Predictions of a model fitted to DFT for materials that may not exist (not simulated directly).

| compound | symmetry | theory | result |
|---|---|---|---|
| Rb₃Tl₃B₂Te₃S₃ | Pca2₁ | ML-r2SCAN and r2SCAN+rVV10 | static dielectric constant 12.8 |
| GaN (101̄0)/TiAl (101) interface | - | ML-r2SCAN+rVV10 with HSE06 band edges | electron barrier 0.93 eV |